# Neural-network predictions for possibly hypothetical materials (not simulated directly)

LaHfTaIr2 in I-4m2 / ML-DFT-r2SCAN / 650 nm reflectance: 51.6 %
trigonal W2Zn2MgCa9 in P31m, trigonal / ML-DFT-r2SCAN / 650 nm reflectance: 62.8 %
hexagonal SnZnYb in P63/mmc, hexagonal / ML-DFT-r2SCAN / 650 nm reflectance: 57.4 %
tetragonal Au2Pt3Pd4IrCu6Ba8 in P4/nmm, tetragonal / ML-DFT-r2SCAN / 650 nm reflectance: 45.5 %
hexagonal Pb3Cu4Zn6Y9La5 in P63/mcm, hexagonal / ML-DFT-r2SCAN / 650 nm reflectance: 55.8 %
ErAgSn in P63mc / ML-DFT-r2SCAN / 650 nm reflectance: 56.7 %
NbZn2 in Cmcm / ML-DFT-r2SCAN / 650 nm reflectance: 52.7 %
orthorhombic Ru3MoAs2 in Pmc21, orthorhombic / ML-DFT-r2SCAN / 650 nm reflectance: 59.1 %
La3P in Pnma / ML-r²SCAN+rVV10 / 650 nm reflectance: 63.9 %
tetragonal PtW3Ti2 in P4/mmm, tetragonal / ML-DFT-r2SCAN / 650 nm reflectance: 63.4 %
tetragonal Sn2GaY in P4/mmm, tetragonal / ML-DFT-r2SCAN / 650 nm reflectance: 73.8 %
cubic LiRuMgSb in F-43m, cubic / ML-DFT-r2SCAN / 650 nm reflectance: 47.3 %
RhPt8Al2 in C2/m / ML-DFT-r2SCAN / 650 nm reflectance: 69.2 %
orthorhombic SnIn2Pd2RhCa3 in Amm2, orthorhombic / ML-DFT-r2SCAN / 650 nm reflectance: 59.6 %
orthorhombic Ti3Ag7Sr2 in Cmmm, orthorhombic / ML-DFT-r2SCAN / 650 nm reflectance: 57.4 %
Zr5Mn2Sb3Te2 in C2/c / ML-DFT-r2SCAN / 650 nm reflectance: 47.0 %
Sc2Rh3In in P-3m1 / ML-DFT-r2SCAN / 650 nm reflectance: 54.8 %
trigonal Ga6MgCa2 in P-3m1, trigonal / ML-DFT-r2SCAN / 650 nm reflectance: 66.0 %
orthorhombic Ir2ZrCa in Amm2, orthorhombic / ML-DFT-r2SCAN / 650 nm reflectance: 55.1 %
hexagonal Zn2Y2Te in P-6m2, hexagonal / ML-r²SCAN+rVV10 / 650 nm reflectance: 40.5 %
Sc4Ge3Se in Cmcm / ML-DFT-r2SCAN / 650 nm reflectance: 43.5 %
tetragonal AuNi8 in I4/mmm, tetragonal / ML-DFT-r2SCAN / 650 nm reflectance: 70.5 %
cubic CuCa in Pm-3m, cubic / ML-DFT-r2SCAN / 650 nm reflectance: 63.3 %
rhombohedral ZnMg2La4 in R-3m, rhombohedral / ML-DFT-r2SCAN / 650 nm reflectance: 62.4 %
rhombohedral Zr5Te2As4 in R-3, rhombohedral / ML-DFT-r2SCAN / 650 nm reflectance: 44.6 %
cubic Pd6HfSc in Fm-3m, cubic / ML-DFT-r2SCAN / 650 nm reflectance: 55.7 %
orthorhombic NaCrHgGeAu in Aea2, orthorhombic / ML-DFT-r2SCAN / 650 nm reflectance: 50.5 %
CaMgPt2Ga4 in Amm2 / ML-DFT-r2SCAN / 650 nm reflectance: 62.1 %
LaCaRhGe in Amm2 / ML-DFT-r2SCAN / 650 nm reflectance: 50.9 %
Y2Al8Zn4Ga3CuPt3 in Pmmn / ML-DFT-r2SCAN / 650 nm reflectance: 56.8 %
Sr2Mg in I4/mmm / ML-r²SCAN+rVV10 / 650 nm reflectance: 69.8 %
hexagonal CoNbTa2B8 in P6/mmm, hexagonal / ML-DFT-r2SCAN / 650 nm reflectance: 61.3 %